Surrogate-model predictions for materials that may not exist (not first-principles results)

Calculations on Ti8PdAg3 intermetallic (#123) with ML-r²SCAN yield an interband ε2 (0.75 eV) of 38.1.

Calculations on V5FeRu2 intermetallic (#139) with ML-r²SCAN yield an interband ε2 (0.75 eV) of 62.

With ML-r²SCAN, we obtain for Ca2Mg6ZnGa intermetallic (#82) an interband ε2 (0.75 eV) of 73.

Calculations on the yttrium scandium germanide Y5ScGe6 (#65) with ML-r²SCAN yield an interband ε2 (0.75 eV) of 33.0.

Calculations on Y2GeSi (#38) with ML-r²SCAN yield an interband ε2 (0.75 eV) of 19.2.

Calculations on the hafnium yttrium carbide HfYC2 (#166) with ML-r²SCAN yield an interband ε2 (0.75 eV) of 16.4.

With ML-r²SCAN, we obtain for La6Y9Zn2Ag15 intermetallic (#166) an interband ε2 (0.75 eV) of 53.

Calculations on the scandium tantalum boride ScTaB2 (#38) with ML-r²SCAN yield an interband ε2 (0.75 eV) of 12.9.